# A fitted model's guesses for real and hypothetical materials

[ML-r2SCAN] Li15Ni4 (I-43d): bulk resistivity at room temperature = 41.6 uOhm cm
[ML-r2SCAN] Ba2PrCr3Ge9 (P4mm): bulk resistivity at room temperature = 88 uOhm cm
[ML-r2SCAN] Sc2Y3N4 (C2/m): bulk resistivity at room temperature = 30.7 uOhm cm
[ML-PBEsol] Y4Pb2C (I4/mmm): bulk resistivity at room temperature = 79 uOhm cm
[ML-PBEsol with spin–orbit coupling] MgNi2N (R-3m): bulk resistivity at room temperature = 26.1 uOhm cm
[ML-r2SCAN] HfCo4Ge2 (P42/mnm): bulk resistivity at room temperature = 52 uOhm cm
[ML-r2SCAN] Ni9In7Ca2 (Pm-3m): bulk resistivity at room temperature = 14.9 uOhm cm
[ML-r2SCAN] CaNb3 (Pm-3n): bulk resistivity at room temperature = 85 uOhm cm
[ML-r2SCAN] LiZrCu4 (Cm): bulk resistivity at room temperature = 28.6 uOhm cm
[ML-r2SCAN] CoMg3 (R-3m): bulk resistivity at room temperature = 22.2 uOhm cm
[ML-r2SCAN] Hf2NbSe2 (C2/m): bulk resistivity at room temperature = 61 uOhm cm
[ML-r2SCAN] BaMgAu2 (Pnma): bulk resistivity at room temperature = 40.9 uOhm cm
[ML-r2SCAN] TiMo2Al2C2 (P-3m1): bulk resistivity at room temperature = 27.8 uOhm cm
[ML-PBEsol with spin–orbit coupling] NiPtSb (F-43m): bulk resistivity at room temperature = 13.9 uOhm cm
[ML-PBEsol] FePd7 (I4/mmm): bulk resistivity at room temperature = 6.5 uOhm cm
[ML-r2SCAN] TlY5Se4 (I4/m): bulk resistivity at room temperature = 38.0 uOhm cm
[ML-r2SCAN] DyPt4Cd (F-43m): bulk resistivity at room temperature = 27.5 uOhm cm
[ML-r2SCAN] Tc4Os4CN (P3m1): bulk resistivity at room temperature = 12.7 uOhm cm
[ML-PBEsol with spin–orbit coupling] ScCr3 (Pm-3m): bulk resistivity at room temperature = 59 uOhm cm
[ML-r2SCAN] ErFe4B (P6/mmm): bulk resistivity at room temperature = 28.2 uOhm cm
[ML-r2SCAN] Ca3CrN3 (P63/m): bulk resistivity at room temperature = 96 uOhm cm
[ML-PBEsol] Fe5Co (Cmmm): bulk resistivity at room temperature = 6.2 uOhm cm
[ML-r2SCAN] Hf2Li2N3 (C2/m): bulk resistivity at room temperature = 29.2 uOhm cm
[ML-r2SCAN] Cr5MnIr6 (Immm): bulk resistivity at room temperature = 26.0 uOhm cm
[ML-r2SCAN] Y6CTe5 (C2/m): bulk resistivity at room temperature = 69 uOhm cm
[ML-r2SCAN] BaMn3CoCu10P8 (C2/m): bulk resistivity at room temperature = 74 uOhm cm
[ML-PBEsol] Mg5V5FeRhW8 (P1): bulk resistivity at room temperature = 57 uOhm cm
[ML-PBEsol] NiPt3 (Pm-3m): bulk resistivity at room temperature = 10.6 uOhm cm
[ML-r2SCAN] Ag3ZnAl (P-1): bulk resistivity at room temperature = 7.8 uOhm cm
[ML-PBEsol with spin–orbit coupling] W3Tc (Cmmm): bulk resistivity at room temperature = 8.8 uOhm cm
[ML-r2SCAN] RuGa (Pm-3m): bulk resistivity at room temperature = 9.5 uOhm cm
[ML-r2SCAN] PaB2C2 (P4/mbm): bulk resistivity at room temperature = 22.2 uOhm cm